MgTi electrode on ZrO2, with 2 O/nm² at the interface | ML-r²SCAN (remark: a learned potential made the glass) | work of adhesion W_ad for rigid separation 3.50 J m⁻²
largely disordered Sc3Ir electrode on ZrO2, with 2 O/nm² at the interface | ML-r²SCAN (remark: a learned potential made the glass) | work of adhesion W_ad for rigid separation 4.85 J m⁻²
W3Rh on amorphous Al2O3 | ML-r²SCAN (remark: a learned potential made the glass) | work of adhesion W_ad for rigid separation 2.24 J m⁻²
crystalline NbZrN2 electrode on Al2O3 | ML-r²SCAN (remark: a learned potential made the glass) | work of adhesion W_ad for rigid separation 1.16 J m⁻²
crystalline Ta3Ni on amorphous ZrO2 with 7 O/nm² between them | ML-r²SCAN (remark: a learned potential made the glass) | work of adhesion W_ad for rigid separation 3.13 J m⁻²
In3Mo electrode on ZrO2 | ML-r²SCAN (remark: a learned potential made the glass) | work of adhesion W_ad for rigid separation 0.54 J m⁻²
crystalline AlC on amorphous HfO2 | ML-r²SCAN (remark: a learned potential made the glass) | work of adhesion W_ad for rigid separation 3.08 J m⁻²
Fe3Co electrode on SiO2 | ML-r²SCAN (remark: a learned potential made the glass) | work of adhesion W_ad for rigid separation 1.47 J m⁻²